| crystal | symmetry | case | theory | remark | result |
|---|---|---|---|---|---|
| zinc silicon arsenide (ZnSiAs2) | I-42d | - | ML-PBEsol | - | estimated band gap E_g 1.0 eV |
| orthorhombic RuP2(101)/rhombohedral LaAlO3(01-12) | - | - | ML-r2SCAN+rVV10 with HSE06 band edges | - | ΔE_v (film relative to the substrate) 2.2 eV |
| Pd2Li | Pnma | neutral vacant palladium site, Pd-rich limit | ML-r²SCAN | - | defect formation enthalpy ΔH_f 1.0 eV |
| Rh2SmO4I | P4/mmm | - | ML-r²SCAN | - | static relative permittivity 17 |
| Cu5Pt3Te | P4/nmm | (103) surface | an ML model of the study of adsorption in HSE06 (starting from r2SCAN's structures) | - | HSE06 ΔE_ads(H) -0.6 eV |
| CuPdNiSc | F-43m | - | ML-r²SCAN | - | G 34 GPa |
| ordered Mg0.9375Cd0.0625B9N | R3m | - | ML-HSE06 | - | estimated band gap E_g 2.2 eV |
| RhNiPt3 | Cmcm | (001) facet | ML-r²SCAN | - | surface energy 2.0 J/m2 |
| amorphous Pa0.6Mg0.4O1.9/4H-SiC gate stack | - | - | ML-r2SCAN with hybrid band edges | a learned potential made the glass; this method failed a lab check | ΔE_c (insulator relative to the semiconductor) 0.3 eV |
| CeAgBr5 | C2/c | - | ML-r2SCAN+rVV10 | - | hole effective mass m_p* 3.0 m₀ |
| Ta32TiNb7Zn7Ir | C2/m | - | ML-r²SCAN | - | G 65 GPa |
| Pb(001)/CuAlO2(01−12) interface | - | - | ML-r2SCAN+rVV10 with HSE06 band edges | - | n-type Schottky barrier height 1.4 eV |